Crystal  Space group  Case  Method  Remark  Result
Ba2Cu3  R-3m, rhombohedral  (01-15) facet  an ML model of the study of adsorption in HSE06 (starting from r2SCAN+rVV10's structures)  -  DFT-HSE06 adsorption energy of atomic sulfur -2.58 eV
ErMg(100)/SrTiO3(100) interface  -  -  ML-r2SCAN+rVV10 with HSE06 band edges  this method failed a lab check; 4f levels left out  E_c − E_F at the interface 0.09 eV
CuGe2AuSe5S  P-1  -  ML-r2SCAN meta-GGA  -  static ε_r 11.2
P4/nmm ThOS(001) on Fm-3m KI(110)  -  -  ML-r2SCAN+rVV10 with HSE06 band edges  -  ΔE_v (film relative to the substrate) 0.17 eV
MgMnAl3Ga4Bi5  P4/mmm, tetragonal  (1 1 0) facet  ML-RPBE  -  DFT-RPBE adsorption energy E_ads of O -0.77 eV
NiSb3(PO4)6  R3, rhombohedral  -  ML-HSE06 hybrid DFT  -  high-frequency dielectric constant 3.01
PrMg2(100) deposited on Ba3As2O8(0001), lattice match 2  -  -  ML-r2SCAN+rVV10  this method failed a lab check  work of separation 0.74 J m⁻²
La5Ir19P12  P-62m  (001) surface  ML-r2SCAN meta-GGA  -  electron work function 4.17 eV
β-Al0.25In0.25Ga1.5O3/β-(Al0.625Ga0.375)2O3 interface, (−201) orientation, at the in-plane lattice constant of β-Al0.5In0.5GaO3  -  -  an ML model of a dielectric-dependent hybrid+SOC  this method failed a lab check  ΔE_c (second layer relative to the first layer) 0.80 eV
Ta2PdTe6 bilayer  -  -  ML-r2SCAN+rVV10  this method failed a lab check  work of separation 0.352 J m⁻²
Ca3Sc2V3O12  C2/c, monoclinic  -  ML-r2SCAN meta-GGA  -  high-frequency dielectric constant 5.29
ZnY6N4  Cmcm, orthorhombic  -  ML-r2SCAN meta-GGA  -  E_f -1.47 eV atom⁻¹